Machine-learning estimates, not calculations

Task: estimate the ML-predicted HSE06 result for the O-on-C substitution adjacent to Sn at a site normally held by Si in 4H-SiC (space group P63mc).
Answer: binding energy of the 0 complex 1.14 eV

Q: What does surrogate HSE06 give for the nearest-neighbour configuration of one H atom in an interstitial position and substitutional Mo on the In site in bixbyite In2O3 (remark: shallow levels aren't counted)?
A: The transition level above valence band (+4/+3) is 1.32 eV.

Q: What does estimated HSE06 give for the V_C-Li_i complex in diamond (C)?
A: The binding energy of the complex formed via v_C(-1) + Li_i(0) → v_C–Li_i(-1) is 6.8 eV.

Task: estimate the estimated HSE06 result for a single Ni interstitial with a single Re atom replacing Hf as its nearest neighbour in polar orthorhombic HfO2 (remark: shallow levels aren't counted).
Answer: position of the -2/-3 level above the VBM 5.12 eV

Q: What does ML-HSE06 give for Te on the O site paired with a O vacancy with charge 0 in SiO2 (space group P3221) (α-quartz)?
A: The energy barrier for diffusion (excluding formation) is 4.97 eV.

Q: What does ML-estimated HSE06 give for Ca on Ga's site next to a vacancy of Ga in β-Ga2O3 (remark: shallow levels aren't counted)?
A: The ε(+2/+1) − E_V is 0.67 eV.

Task: estimate the surrogate HSE06 result for Si substituting for Hf paired with S substituting for O at nearest-neighbour distance in hafnon, HfSiO4.
Answer: binding energy (positive if they attract) (S_O(0) + Si_Hf(0) → S_O–Si_Hf(0)) 1.61 eV

Q: What does surrogate HSE06 give for niobium substituting for aluminum next to an extra, interstitial nickel atom in θ-Al2O3 (remark: shallow levels aren't counted)?
A: The transition level for +1/0 relative to the VBM is 4.26 eV.

Task: estimate the surrogate HSE06 result for a single P atom replacing Ti paired with Na at an interstitial site at nearest-neighbour distance in anatase TiO2 (space group I41/amd) (remark: shallow levels aren't counted).
Answer: distance of the +2/0 level below the conduction band 0.14 eV

Q: What does ML-HSE06 give for an extra Cu atom between lattice sites in the first coordination shell of Ga substituting for N in wurtzite GaN?
A: The complex binding energy for total charge -1 is 1.89 eV.

Task: estimate the estimated HSE06 result for an Ag atom occupying a Hf site next to a Na atom at an interstitial site in Hf0.5Zr0.5O2 in hafnia's polar orthorhombic form, with Hf and Zr in alternate (001) planes.
Answer: complex binding energy for total charge +2 0.33 eV

Q: What does ML-estimated HSE06 give for substitutional P on the Se sublattice paired with a Li_i interstitial in 2H-WSe2?
A: The binding energy (Fermi level at the conduction band's bottom) is 0.57 eV.

Task: estimate the estimated HSE06 result for the Ga_Cd substitutional defect adjacent to the W-on-Cd substitution in zinc-blende CdTe (space group F-43m).
Answer: association energy for Ga_Cd(+1) + W_Cd(0) → Ga_Cd–W_Cd(+1) 0.1 eV

Task: estimate the ML-predicted HSE06 result for the Cr interstitial adjacent to F occupying one O site in monoclinic ZrO2 (remark: shallow levels aren't counted).
Answer: transition level above valence band (+4/+3) 1.75 eV

Task: estimate the ML-HSE06 result for Mg(Si) diffusing via V(Si) with charge -4 in Si (space group Fd-3m) (diamond-cubic).
Answer: long-range migration barrier 2.22 eV

Task: estimate the ML-predicted HSE06 result for Nb in interstitial configuration carrying total charge 0 in ZnTe (zinc-blende).
Answer: activation energy for migration 1.31 eV